crystal  space group  theory  B_0 [GPa]
Ag3(PF6)F2  P-1  ML-r2SCAN+rVV10  35.6